Estimated by a model fitted to DFT

Within ML-HSE06, Co_{i} diffusion in wurtzite gallium nitride (triply positive) is found to have a migration barrier of 1.96 eV.
Within ML-estimated HSE06, W_{i} diffusion in β-gallium oxide (net charge 0) is found to have a migration barrier of 1.29 eV.
Within estimated HSE06, interstitial C next to interstitial Na in HfO2 [Pca21] is found to have a binding energy (positive if they attract) (C_i(+4) + Na_i(+1) → C_i–Na_i(+5)) of -0.43 eV.
As on O's site next to C on O's site in hexagonal La2O3 [P-3m1] was studied in estimated HSE06, where its binding energy (positive if they attract) (As_O(-1) + C_O(-2) → As_O–C_O(-3)) equals 0 eV.